Tl2Hg3Te4 [C2/c]; ML-r²SCAN+rVV10; net magnetic moment μ 0.000 μB/atom
Ba3Si2As4 [C2/c], (10-1) slab, from the bulk band edges; ML-HSE06; electron affinity (EA) 2.26 eV